Machine-learning estimates for real and hypothetical materials (not first-principles results):

ML-r2SCAN+rVV10 with HSE06 band edges run on ordered Mg0.5Cd0.5Se (R3m, No. 160), selenium-site vacancy, Δμ at the growth limit of lowest defect ΔHf (remark: further charges may be stable) finished: formation energy ΔEf with the Fermi level at the center of the bandgap = 1.6 eV
ML-r2SCAN+rVV10 with HSE06 band edges run on Bi2S3 (Pnma), O on S's site, in the growth that favours it most (remark: further charges may be stable) finished: formation energy ΔEf with the Fermi level at the center of the bandgap = 0.6 eV
ML-r2SCAN with HSE06 band edges run on TiCoSb (F-43m, No. 216), carbon at the antimony position, Δμ at the growth limit of lowest defect ΔHf (remark: further charges may be stable) finished: formation energy ΔEf with the Fermi level at the center of the bandgap = 4.9 eV
ML-r2SCAN+rVV10 with HSE06 band edges run on ordered SrSe0.5S0.5 (R-3m, No. 166), sulfur self-interstitial, Δμ at the growth limit of lowest defect ΔHf (remark: further charges may be stable) finished: formation energy ΔEf with the Fermi level at the center of the bandgap = 1.6 eV
ML-r2SCAN with HSE06 band edges run on Ho3ScS6 (Ia-3, No. 206), sulfur-on-scandium antisite, Δμ at the growth limit of lowest defect ΔHf (remark: further charges may be stable) finished: formation energy ΔEf with the Fermi level at the center of the bandgap = 1.9 eV
ML-r2SCAN with HSE06 band edges run on CaBi6V4O20 (P-1, No. 2), zirconium at the bismuth position, Δμ at the growth limit of lowest defect ΔHf (remark: further charges may be stable) finished: formation energy ΔEf with the Fermi level at the center of the bandgap = 0.4 eV
ML-r2SCAN with HSE06 band edges run on HoInO3 (R-3, No. 148), holmium-site vacancy, Δμ at the growth limit of lowest defect ΔHf (remark: further charges may be stable) finished: formation energy ΔEf with the Fermi level at the center of the bandgap = 3.9 eV
an ML model of the study of a defect (r2SCAN, against HSE06's band edges) run on ZnZrO3 (R3c, No. 161), zinc self-interstitial (remark: further charges may be stable) finished: formation energy of the defect with the Fermi level at mid-gap, under growth conditions that favour it = 0.8 eV
ML-r2SCAN with HSE06 band edges run on CrO3 (Pna21, No. 33), oxygen-site vacancy, Δμ at the growth limit of lowest defect ΔHf (remark: further charges may be stable) finished: formation energy ΔEf with the Fermi level at the center of the bandgap = 0.8 eV
ML-r2SCAN with HSE06 band edges run on Cu2HgGeS4 (Pmn21, No. 31), antimony at the copper position, Δμ at the growth limit of lowest defect ΔHf (remark: further charges may be stable) finished: formation energy ΔEf with the Fermi level at the center of the bandgap = 2.0 eV
ML-r2SCAN with HSE06 band edges run on Li2ZnSiS4 (Pmn21, No. 31), holmium at the zinc position, Δμ at the growth limit of lowest defect ΔHf (remark: further charges may be stable) finished: formation energy ΔEf with the Fermi level at the center of the bandgap = 1.3 eV
ML-r2SCAN+rVV10 with HSE06 band edges run on monoclinic Gd2SiO5, gadolinium-site vacancy, Δμ at the growth limit of lowest defect ΔHf (remark: further charges may be stable) finished: formation energy ΔEf with the Fermi level at the center of the bandgap = 0.8 eV